Machine-learning estimates, not calculations

orthorhombic InVO4(010) with an orthorhombic AlO2H(100) overlayer was studied in estimated r²SCAN+rVV10, where its work of separation equals 0.57 J/m².